Learned estimates of DFT results for possibly hypothetical materials (not simulated directly).

With ML-r2SCAN+SOC, we obtain for BaCo2O4 in P2_1/m a conduction spin splitting coefficient α of 0.0000 eV Å.
Calculations on Pm3Al5Te12 in Ia-3d with ML-r2SCAN+SOC yield a conduction spin splitting coefficient α of 0.0000 eV Å.
With ML-r2SCAN+SOC, we obtain for Pb3(SO3)2Cl2 in C2/c a conduction spin splitting coefficient α of 0.0000 eV Å.
Calculations on Bi2LuAlO6 in P2_1/c with ML-r2SCAN+SOC yield a conduction spin splitting coefficient α of 0.0000 eV Å.